1. monolayer ZrS3 on a TiN (110) electrode: ML-r2SCAN+rVV10 unrelaxed work of separation 2.94 J/m²
2. monolayer InSe on an Ir (100) electrode: ML-r2SCAN+rVV10 unrelaxed work of separation 2.04 J/m²
3. monolayer ZrSe2 on Cu(110): ML-r2SCAN+rVV10 unrelaxed work of separation 1.13 J/m²
4. monolayer MoSSe (S side down) on a Mg (0001) electrode: ML-r2SCAN+rVV10 unrelaxed work of separation 0.70 J/m²
5. monolayer GaS on AuIn2(111): ML-r2SCAN+rVV10 unrelaxed work of separation 0.28 J/m²
6. monolayer GaS on a Fe (100) electrode: ML-r2SCAN+rVV10 unrelaxed work of separation 1.95 J/m²
7. monolayer PdSe2 on a Mg (0001) electrode: ML-r2SCAN+rVV10 unrelaxed work of separation 3.45 J/m²
8. monolayer α-In2Se3 (tetrahedral In down) on NbSe2: ML-r2SCAN+rVV10 unrelaxed work of separation 0.24 J/m²
9. monolayer α-In2Se3 (tetrahedral In down) on a ZrC (100) electrode: ML-r2SCAN+rVV10 unrelaxed work of separation 0.42 J/m²
10. monolayer WSe2 on Zn(0001): ML-r2SCAN+rVV10 unrelaxed work of separation 0.43 J/m²
11. monolayer HfSe2 on an Ir (110) electrode: ML-r2SCAN+rVV10 unrelaxed work of separation 1.63 J/m²
12. monolayer MoSSe (Se side down) on ZrSiS: ML-r2SCAN+rVV10 unrelaxed work of separation 0.30 J/m²
13. monolayer SnSe on an Ag (110) electrode: ML-r2SCAN+rVV10 unrelaxed work of separation 0.95 J/m²
14. monolayer Bi2Te3 on a Pt (100) electrode: ML-r2SCAN+rVV10 unrelaxed work of separation 2.55 J/m²
15. monolayer WSi2N4 on a Ga (010) electrode: ML-r2SCAN+rVV10 unrelaxed work of separation 0.26 J/m²
16. monolayer MoS2 on a Mg (0001) electrode: ML-r2SCAN+rVV10 unrelaxed work of separation 0.64 J/m²